## MgZn2O3 (#44), vanadium atom occupying a Mg lattice site
ML-HSE06 results
remark: further charges may be stable
transition level above valence band (+1/0): 3.1 eV

## ZnInGaO4 (R3m), Si on Ga's site
ML-HSE06 results
remark: further charges may be stable
transition level above valence band (+1/0): 3.0 eV